All values below are estimates from a machine-learned model of what the named method would give, not calculations or measurements. Some random noise has been added.

We consider the Pt(111)/wurtzite-type ZnO(101̄0) boundary decorated with an amount of Cr equivalent to 1/3 ML (remark: this method failed a lab check: a work of adhesion's change between two substrates), for which the ML-r2SCAN+rVV10 relaxed interfacial work of separation is 2.6 J/m².
Note that the ML-hybrid DFT (HSE06) Eb (neutral defects, positive = bound) for the selenium–selenium complex (SeO–SeO) in tetragonal strontium titanate (I4/mcm) is -0.2 eV.
Going by ML-r2SCAN+rVV10, the relaxed film-substrate work of separation for the W(110)/B-ended CuAl2-type Mo₂B(001) stack with H at an areal density of 8.2 nm^-2 between the layers (remark: this method has passed no lab check, and failed one on pairs that react) should be about 4.2 J/m².
Checked the ML-DFT (r2SCAN) interfacial segregation energy for a single Pd interstitial sitting between the Y₂Zr₂O₇ film and the Si₃Ge(001) surface (remark: an idealized interface; a learned potential made the glass) and got 0.34 eV.
Property: defect binding energy (pair and separate parts all uncharged, positive means bound); system: an adsorbed Nb atom directly beside an added Ta atom on top of the layer in 1L-MoSe₂; ML-hybrid DFT (HSE06) value: 2.0 eV.
If you need the attachment energy (one extra neutral interstitial joining a neutral cluster, positive if bound) for the vacancy-dopant cluster SnV in diamond cubic Si (Fd-3m) after capturing the H_i defect, ML-hybrid DFT (HSE06) gives 2.3 eV.
With ML-hybrid DFT (HSE06), the trap binding energy (last interstitial only, all species neutral, positive if trapped) for interstitial Fe trapped by the vacancy-dopant cluster Ge2V in Si-I is about 4.0 eV.
